## lanthanum bismuth palladium sulfide LaBiPdS5 (Pca21)
ML-HSE06 with spin-orbit coupling results
predicted bandgap: 0.78 eV

## CsPbBi intermetallic (C2221)
ML-HSE06 results
predicted bandgap: 1.16 eV

## As2SnN3 (P212121)
ML-HSE06 results
predicted bandgap: 1.68 eV

## sodium silver fluoride NaAg2F3 (Cmc21)
ML-HSE06 results
predicted bandgap: 2.27 eV

## silver yttrium selenide AgYSe2 (I-42d)
ML-DD-r2SCANH with spin-orbit coupling results
predicted bandgap: 2.92 eV

## Fr2K2Al3BF16 (P-1)
ML-HSE06 results
predicted bandgap: 9.12 eV

## lithium calcium aluminum nitride LiCaAlN2 (P21/c)
ML-DD-r2SCANH with spin-orbit coupling results
predicted bandgap: 4.76 eV

## CsNaZrS3 (P21/m)
ML-HSE06 results
predicted bandgap: 2.65 eV

## potassium strontium fluoride K2SrF4 (I-4)
ML-HSE06 results
predicted bandgap: 8.44 eV

## ScMoSbO6 (Pna21)
ML-DD-RSH-CAM with spin-orbit coupling results
predicted bandgap: 3.47 eV

## cubic K2PdBr6
ML-HSE06 results
predicted bandgap: 1.24 eV

## potassium tantalum nitride KTaN2 (Pna21)
ML-DD-r2SCANH with spin-orbit coupling results
predicted bandgap: 4.14 eV